Calculated results with some random noise added

* alpha-Al2O3 (R-3c), C on Al's site next to a vacancy of O: approximate HSE (remark: a lower state of C_Al–v_O(+4) may be missing; C_Al–v_O(+4) may not be converged; C_Al–v_O(+3) may not be converged; C_Al–v_O can rearrange into a lower defect) (4+/3+) thermodynamic transition level above the valence band edge 0.57 eV
* 4H-SiC, pair made of Si-site P and Si-site vanadium: approximate HSE binding energy of the complex ((P$_{\mathrm{Si}}$-vanadium$_{\mathrm{Si}}$)$^{••}$ formed from P$_{\mathrm{Si}}^{•}$ + vanadium$_{\mathrm{Si}}^{•}$, energy released on pairing) -0.1 eV
* diamond cubic Si (Fd-3m), B on Si's site next to interstitial H: approximate HSE binding energy of the complex (Fermi level at the conduction band minimum, energy released on pairing) 0.28 eV
* monoclinic HfO2 (P21/c), Al on Hf's site next to Nb on Hf's site: approximate HSE binding energy of the complex (neutral pair from neutral constituents, energy released on pairing) 3.38 eV